At the ML-r2SCAN+rVV10 level, P-3m1 Sb2Te(0001) on P4/nmm NaMgAs(001) shows a shortest interatomic distance across the interface of 3.09 angstrom.
According to ML-r2SCAN+rVV10, Im-3m W(110) on P-3m1 SnSe2(0001) has a shortest interatomic distance across the interface of 2.48 angstrom.
At the ML-r2SCAN+rVV10 level, B2 TbMg (111) with a monoclinic zinc tungstate (010) overlayer shows a shortest interatomic distance across the interface of 2.09 angstrom.
According to ML-r2SCAN+rVV10, hexagonal AuSn (10-11) with a rock-salt lithium fluoride (100) overlayer has a shortest interatomic distance across the interface of 2.65 angstrom.
At the ML-r2SCAN+rVV10 level, Im-3m Fe(110) on P43212 ZnP2(001) shows a shortest interatomic distance across the interface of 2.28 angstrom.
According to ML-r2SCAN+rVV10, face-centered cubic silver (111) with a cubic LaCd (110) overlayer, coincidence cell 3 has a shortest interatomic distance across the interface of 2.82 angstrom.
According to ML-r2SCAN+rVV10, WMo (111) (Pm-3m) with a trigonal BaMg<sub>2</sub>P<sub>2</sub> (10-11) overlayer has a shortest interatomic distance across the interface of 2.46 angstrom.
At the ML-r2SCAN+rVV10 level, cubic gallium arsenide (100) with an orthorhombic strontium bismuth tantalate (100) overlayer, coincidence cell 3 shows a shortest interatomic distance across the interface of 1.88 angstrom.
At the ML-r2SCAN+rVV10 level, Pnma PbBi2S4(001) on Fm-3m Rb2PtCl6(111), fit 2 shows a shortest interatomic distance across the interface of 3.19 angstrom.
According to ML-r2SCAN+rVV10, cubic strontium titanate (110) with a cubic yttrium antimonide (100) overlayer, coincidence cell 2 has a shortest interatomic distance across the interface of 2.16 angstrom.
According to ML-r2SCAN+rVV10, cubic zirconium dodecaboride (100) with a cubic LaRh<sub>2</sub> (100) overlayer has a shortest interatomic distance across the interface of 2.07 angstrom.
At the ML-r2SCAN+rVV10 level, orthorhombic strontium hydride (011) with a monoclinic strontium pyroborate (001) overlayer shows a shortest interatomic distance across the interface of 2.24 angstrom.